This document contains no calculations or measurements, only machine-learned estimates of what each named method would give. Some random noise has been added.

For Co(0001) bonded to BaO(001) (rock salt structure) with F at a coverage of 1/3 ML in between (remark: not checked against measurements), we find the estimated r2SCAN film-substrate work of separation (including relaxation, with the impurity remaining on the surface where it is more stable) to be 0.97 J/m².
The estimated r2SCAN number for the separation energy per unit area (after relaxation, impurity kept on the side that minimizes the energy) of CuAu(101) in contact with molybdenum disilicide-type WSi2(101) across an interface containing 9.3e14 atoms/cm² of H (remark: not checked against measurements) is 1.4 J/m2.
Within estimated r2SCAN+rVV10, the work of adhesion (energy per area to part the interface into relaxed surfaces, leaving the impurity where the energy is lower) for TiN(001) in contact with Ta3N5(110) (pseudobrookite structure) across an interface containing 11.6 atoms of Cr per square nanometre (remark: this method failed its lab check) comes to about 2.7 J/m².
For the separation energy per unit area (after relaxation, impurity kept on the side that minimizes the energy) of TiAl(101) on AlF3(01-12) (rhombohedral trifluoride structure) with O at 0.50 monolayer coverage where the two meet (remark: not checked against measurements), estimated r2SCAN yields 0.4 J/m².
The estimated r2SCAN+rVV10 number for the work of separation (relaxed separated slabs minus the joined interface, per unit area, with the impurity on its preferred side) of the Ag(001)-on-In2O3(0001) (corundum structure) interface carrying H at a coverage of 1 ML (remark: this method failed a lab check: a work of adhesion's change between two substrates) is 0.58 J/m2.
This section concerns a layer of TiAl(101) on a substrate of CaZrO3(001) (orthorhombic perovskite structure) with a sheet density of 5.4e14 O atoms per cm² sandwiched between them (remark: this method failed a lab check: a work of adhesion's change between two substrates), whose relaxed interfacial work of separation in estimated r2SCAN+rVV10 is 1.5 J/m2.
In this work, the film-substrate work of separation (including relaxation, with the impurity remaining on the surface where it is more stable) for a film of TiN(001) on RuSi(110) (caesium chloride structure) with 1.4e15 atoms/cm² of B at the interface (remark: this method has passed no lab check, and failed one on pairs that react) at the estimated r2SCAN+rVV10 level is 2.0 J/m².
The estimated r2SCAN number for the work of separation of Os(0001) on B-ended ScB2(0001) (aluminium diboride structure) with N at an areal density of 11.7 nm^-2 between them (remark: not checked against measurements) is about 1.4 J/m2.
Question: For the Ir(111)/rutile-type OsO2(110) interface with B impurities at 1.2e15 cm⁻² (remark: this method has passed no lab check, and failed one on pairs that react), what is the relaxed adhesion energy (work per area to split the interface, minimized over which surface keeps the impurity) in estimated r2SCAN+rVV10? Answer: about 3.6 J/m2.
For an interface holding F impurities at 6.9e14 cm⁻² between Tl(0001) and PtSi(011) (MnP structure) (remark: this method has passed no lab check, and failed one on pairs that react), we find the estimated r2SCAN+rVV10 relaxed interfacial work of separation to be about 1.0 J/m².
